# Surrogate-model predictions for possibly hypothetical materials (not calculations)

ML-r2SCAN+U gives Mg2(TeO3)F2 in Pnma (at 300 K) a frequency ω at which the normalized cumulative κL reaches 50% of 61.7 cm-1.
ML-r2SCAN+U predicts that Hf8Sn7O32N in Fmmm (at 300 K) has a frequency ω at which the normalized cumulative κL reaches 50% of 65.8 cm-1.
ML-r2SCAN+U predicts that CdV2O5 in Cmcm (at 300 K) has a frequency ω at which the normalized cumulative κL reaches 50% of 57.9 cm-1.
ML-r2SCAN+rVV10 predicts that ArLi2B2Se6 in R3 (at 300 K) has a frequency ω at which the normalized cumulative κL reaches 50% of 28.1 cm-1.
ML-r2SCAN+rVV10 gives LiAsSe2 in P-1 (at 300 K) a frequency ω at which the normalized cumulative κL reaches 50% of 34.7 cm-1.
ML-r2SCAN+U gives Cs4Mn3(AsF6)F9 in Cmcm (at 300 K) a frequency ω at which the normalized cumulative κL reaches 50% of 32.3 cm-1.
ML-DFT (r2SCAN) predicts that SrCaMnO4 in I4mm (at 300 K) has a frequency ω at which the normalized cumulative κL reaches 50% of 89.1 cm-1.
ML-r2SCAN+U+rVV10 gives molybdenum pentoxide (Mo2O5) in Pmmn (at 300 K) a frequency ω at which the normalized cumulative κL reaches 50% of 77.8 cm-1.